Surrogate-model predictions

estimated r2SCAN gives migration of interstitial Mn in HfSiO4 (I41/amd) (zircon-type, charge +2) a long-range migration barrier of 0.43 eV.
ML-estimated HSE06 predicts that a nearest-neighbor pair of a Ti_B substitution and Sn in place of one B atom in BN (F-43m) has a binding energy (attraction positive) for Sn_B(-1) + Ti_B(-1) → Sn_B–Ti_B(-2) of 1.12 eV.
ML-HSE06 predicts that mobile interstitial Ga in the +3 charge state in zinc-blende ZnSe has a migration barrier of 1.27 eV.
ML-HSE06 predicts that Sb_i with charge +1 in AlN (wurtzite) has a migration barrier of 1.68 eV.
ML-estimated HSE06 predicts that W on Hf's site next to interstitial Li in m-HfO2 has a binding energy with the Fermi level at mid-gap of -0.05 eV.
ML-predicted HSE06 gives Te on the As sublattice next to one Cr atom in an interstitial position in zinc-blende GaAs (remark: shallow levels aren't counted) a transition level for +2/+1 relative to the VBM of 0.57 eV.
ML-predicted HSE06 gives the nearest-neighbour configuration of a single O interstitial and a single Ca atom replacing In in cubic In2O3 (remark: shallow levels aren't counted) a transition level above valence band (+1/0) of 1.24 eV.
surrogate HSE06 predicts that the V_O defect in the first coordination shell of the Cu_i defect in rutile TiO2 has a binding energy at E_F = the host's own trapped hole's level of 0.07 eV.
surrogate HSE06 gives the 1NN complex of Zn at a site normally held by Si with the Sn-on-Si substitution in α-quartz SiO2 a binding energy, neutral complex from neutral partners of 0.56 eV.
estimated HSE06 predicts that the V_Ga-O_i complex in β-Ga2O3 has a pair binding energy for a Fermi level at the conduction band's bottom of -1.01 eV.
estimated r2SCAN gives the 0 state of vacancy-mediated S_O (V_O partner) in rhombohedral LiTaO3 a migration barrier of 3.44 eV.
estimated r2SCAN gives O-site Se with an adjacent O vacancy, q = 0 in Al2O3 (corundum) a kinetic barrier to long-range diffusion of 4.93 eV.
estimated HSE06 gives P replacing a S atom paired with Sn on the W site in 2H-WS2 a charge-neutral pair binding energy of 0.38 eV.
ML-predicted HSE06 predicts that the first-neighbour pair formed by a single O atom replacing F and Ga occupying one Ca site in fluorite CaF2 has a complex binding energy, Ga_Ca(+1) + O_F(-1) → Ga_Ca–O_F(0) of 1.7 eV.
ML-estimated HSE06 predicts that N at a site normally held by Si directly beside the H_i defect in SiGe, ordered as zinc blende (the real alloy is random) has a binding energy for N_Si(0) + H_i(-1) → N_Si–H_i(-1) of 1.22 eV.
estimated HSE06 gives the Mg_Si-Ta_Si complex in β-Si3N4 a binding energy with pair and constituents neutral of 4.18 eV.
surrogate HSE06 gives the Li_i defect next to Co occupying one C site in 4H-SiC a binding energy at E_F = the conduction band's bottom of 1.26 eV.
ML-r2SCAN predicts that interstitial P diffusion in CdTe (F-43m) (zinc-blende, charge -1) has a migration barrier of 0.71 eV.
ML-HSE06 hybrid DFT predicts that an interstitial vanadium atom complexed with an interstitial potassium atom in gallium mononitride (remark: shallow levels aren't counted) has a (3+/2+) defect level above the top of the valence band of 1.61 eV.
estimated HSE predicts that the complex formed by vanadium at an interstitial site and a hafnium dopant on a zirconium site in monoclinic zirconia (P2_1/c) (remark: shallow levels aren't counted) has a transition level ε(2+/3+) measured down from the CBM of 2.9 eV.
estimated HSE06 predicts that a nearest-neighbor pair of a vacancy on the nitrogen site and a beryllium atom occupying a silicon site in sinoite (Si2N2O) (remark: shallow levels aren't counted) has a +2/+1 level below the conduction band minimum of 6.34 eV.
ML-HSE06 predicts that a nearest-neighbor pair of carbon in place of one zinc atom and a C_O substitution in wurtzite ZnO has a binding energy for all-neutral constituents of 3.36 eV.
ML-predicted r2SCAN gives Sr(i)^+2 in C (Fd-3m) (diamond-cubic) an energy barrier for diffusion (excluding formation) of 2.76 eV.
surrogate HSE06 predicts that P on Zr's site next to Ta on Zr's site in HfZrO4 (Pc) (an ordered alloy) has a pair binding energy at total charge +3 of 0.11 eV.
ML-HSE06 predicts that C replacing an O atom beside As at an O site in hexagonal La2O3 (P-3m1) (remark: shallow levels aren't counted) has a +5/+3 ionization level above the VBM of 2.63 eV.
surrogate HSE06 predicts that the nearest-neighbour configuration of one Na atom in an interstitial position and Pd on the Si sublattice in diamond cubic Si has an energy gain upon Pd_Si(0) + Na_i(+1) → Pd_Si–Na_i(+1) of 0.24 eV.
ML-HSE06 predicts that an arsenic atom occupying an indium site paired with sulfur in place of one phosphorus atom in zinc-blende InP (F-43m) has a charge-conserving binding energy for As_In(0) + S_P(+1) → As_In–S_P(+1) of 0.71 eV.
estimated HSE06 predicts that substitutional Ge on the Ga site and an extra Ga atom between lattice sites on neighbouring sites in zinc-blende GaP (F-43m) has a binding energy at E_F = the valence band's top of -1.41 eV.
ML-HSE06 predicts that the Sn_Ce-Te_O complex in ceria (CeO2) (Fm-3m) has a stabilization energy of the pair in Sn_Ce(0) + Te_O(+2) → Sn_Ce–Te_O(+2) of 1.18 eV.
ML-predicted r2SCAN predicts that Re_Sc bound to a nearest-neighbour Sc vacancy in the -3 charge state in bixbyite Sc2O3 has a migration energy of 3.02 eV.
ML-r2SCAN gives diffusing Sn interstitials [0] in rhombohedral YOF a migration barrier of 1.47 eV.
ML-r2SCAN gives the Fe interstitial in the +2 charge state in SnO2 (rutile) an energy barrier for diffusion (excluding formation) of 0.64 eV.